Estimates, from a fitted model

For each compound: ML-estimated refractive index; ML-estimated melting point [K]
Mg0.04Mn0.03Al1.8308Fe0.04Ni0.91C0.1592O4 = 1.85, 1900
Mg2Co(PO4)2 = 1.61, 1400
potassium hexafluorostannate(IV) = 1.40, 980
Bi₆S₁₂W = 3.87, 1000
GaO₈Pb₄V = 2.31, 1100
CdBr2O6 = 1.78, 620
Cl₅Mn₂Rb = 1.65, 850
Na₀.₄₆₇K₀.₄₆₇Li₀.₀₆₆Nb₀.₈₅Ta₀.₁₅O₃ = 2.13, 1500
O₃ScTm = 2.06, 2400
F₂ITl = 1.98, 500
Ag₄C₃O₁₁W = 1.96, 820
Sm2Zr2Tl6Pd3F32 = 1.63, 850
Hf0.9Y0.1O1.9 = 2.13, 2500
KSiNO (R3m) = 1.71, 1500
Co₈LiNaO₁₃ = 2.65, 1500
CrH₄Na₂O₆ = 1.70, 610
HfHgSe₃ = 3.30, 1300
Sn0.25Ge0.75Se = 4.13, 810
CuNd₂S₃.₇₆O₀.₂₄ = 2.83, 1600
ClK₄NaO₆ = 1.49, 860
Ge₃O₉SrZr = 1.74, 1800
K0.4Rb0.6MnF3 = 1.45, 1200
Ce₃Cl₁₀S₆Sb₃Sn₂ = 2.30, 860
Ca₃Nb₂O₉Zn = 2.10, 1900
Fe₀.₇Mg₀.₂Mn₀.₁O₂H₁.₉K₀.₁ = 1.71, 890
orthorhombic F₂Mg₃MnO₄ (Pnma, #62) = 1.86, 1700
Na2Zn3S4O12 = 1.63, 810
Zn₀.₂₅₀₅Mg₀.₇₅₁₅S₀.₉₇As₀.₀₂₈ = 2.09, 1700
lanthanum gadolinium oxide = 2.08, 2500
Rb3GaAs2 (Pbca) = 2.66, 920
Cl₁₄Ga₃Li₅ = 1.62, 500
La₃Ga₃.₆₁Al₁.₃₉SnO₁₄ = 1.87, 1900